Estimates, from a fitted model

# ML-estimated φ [eV]; ML-estimated formation enthalpy [eV/atom]
La₀.₉₅Sr₀.₀₅B₆ = 2.8 -0.55
SrCaAl2Sb6Sn2 = 4.3 -0.48
CuPtO2 = 5.8 -0.67
SrAg₁.₅₇Si₂.₄₃ = 3.8 -0.28
Ce2N2S = 3.0 -2.01
Al₃Fe₂Y = 3.9 -0.41
BrSbTe = 5.1 -0.33
orthorhombic BaGdS₆Si₂ (space group Pmc2₁) = 4.4 -1.63
NTm₂ = 2.9 -1.36
FMnPbSe = 4.3 -1.38
NbCu₀.₀₆B₁.₉₄ = 4.6 -0.72
CuMgO2 = 5.4 -1.92
Ge₂La = 3.7 -0.71
BiGdO₆Te = 5.5 -2.05
NaO₈Sc₅ = 3.9 -3.67
CeLi₃Te₃ = 3.7 -1.37
Ta2SiTe4 = 4.4 -0.47
Nb₃.₇Ge₀.₃ = 4.2 -0.11
GdSi₂ = 4.0 -0.61
Al₀.₁Ga₀.₉N = 5.1 -0.81
cubic La₀.₁Sr₀.₉B₆ (space group Pm3̄m) = 2.9 -0.47
Rb2Cr2S7 = 4.1 -0.89
Ti₀.₉Sc₀.₁ = 4.0 -0.04
CaOs₂Ta₂ = 3.0 -0.20